Every entry in this file is a machine-learned estimate of what the listed functional would return, not a calculated or measured result. Some random noise has been added.

In the case of W on the Sn sublattice as a nearest neighbour of a single Sc atom replacing Sn in litharge-type SnO (remark: all defects neutral), the defect-defect binding energy from surrogate HSE06 is 0.0 eV.
System: Ni(001) on HfO2(101) (tetragonal zirconia structure) with 4.5e14 atoms/cm² of C where the two meet (remark: this method failed a lab check: a work of adhesion's change between two substrates); functional: surrogate r2SCAN+rVV10; impurity-modified work of separation: about 1.09 J/m2.
The segregation energy (negative when the best interface site is more stable than a site inside the semiconductor) for interstitial Zn in the interfacial region of CaSi/SiGe(001) (remark: an idealized interface), according to surrogate r2SCAN, is -1.4 eV.
Here the incremental binding energy (separate cluster and interstitial minus the combined complex, all neutral) for a vacancy with one Te on neighbouring lattice sites in Ge (Fd-3m) after capturing Co at an interstitial site is given by surrogate HSE06 as 3.3 eV.
